{"compound": "film of CoTa on HfSiO₄", "method": "ML-r2SCAN", "remark": "a learned potential made the glass", "W_sep (unrelaxed) [J m⁻²]": 1.94}